ML-r2SCAN+rVV10 predicts that monoclinic Ba3SrCa2Si3S12 [P2_1/m, #11] (at 300 K) has a lattice thermal conductivity κL of 0.74 W/(m K).
ML-r2SCAN+rVV10 gives orthorhombic cesium magnesium sulfide (Cs2MgS2) [Ibam, #72] (at 300 K) a lattice thermal conductivity κL of 1.21 W/(m K).
ML-r2SCAN predicts that monoclinic BaSr3DySc2SbO11 [P2_1/c, #14] (at 300 K) has a lattice thermal conductivity κL of 2.53 W/(m K).
ML-r2SCAN predicts that trigonal zinc hafnium nitride (ZnHfN2) [P3m1, #156] (at 300 K) has a lattice thermal conductivity κL of 9.0 W/(m K).